Estimates, from a fitted model

Columns: ML-estimated hardness [GPa]; ML-estimated melting point T_m [kelvin]; ML-estimated thermal conductivity λ [W/(m K)]
AsOs0.1956Ru0.026Rh0.7824Au0.006F0.006: 7.7, 1484, 4.9
Zr1.87Ni2Si1.13: 13, 1957, 16
Ta0.4Ni0.6: 6.0, 1838, 28
Al3F14K5: 1.2, 998, 2.7
GeMn7O12: 10, 1634, 4.2
NdMn0.98Ag0.02Ge: 4.4, 1600, 2.6
AlLa2Mg3: 2.5, 1043, 5.1
Ge4O10Zr: 13, 1555, 6.6
Ge0.985Pb0.015: 6.3, 944, 12
ordered Nb0.2Ta0.8N: 26, 3084, 57
Pd2Cu11: 3.0, 1245, 220
BCo3Gd: 8, 1652, 14
C5LiNbOTaV: 19, 2220, 12
Bi0.95Sb1.05Pt: 5.7, 1267, 3.6
S4SeSr [Pnma, no. 62]: 1.3, 830, 1.2
Cr5GeO2: 7.8, 1668, 4.4
CeTaIr3: 7.4, 2220, 4.5
GaHfTiWZr: 7.8, 1774, 14
S12V7: 4.7, 1441, 2.7
Hf2.1Mn2Sn0.9: 6.8, 1755, 4.4
CuAs2Se6: 1.3, 661, 1.8
HfFe2Sn: 6.7, 1857, 11
B2Rh: 17, 1771, 49
C5CoHfMoNbTi: 16, 2383, 15
BaMnSi: 3.3, 1334, 3.2
N0.05C0.95: 37, 1767, 80
NPd4: 3.3, 1261, 17
CrNbTi: 5.2, 1857, 22
CaGa6: 3.6, 730, 21
Ti0.36Nb0.64C: 31, 3376, 42
CRh3Tb: 4.2, 1801, 8
CuNdSe3Sr: 2.2, 1477, 1.3